compound & symmetry & functional & ferromagnetic stabilization energy relative to the lowest competing magnetic order [meV per magnetic atom] \\
\hline
Na5Ce3O8 & R-3m, rhombohedral & ML-DFT (r2SCAN) & 1 \\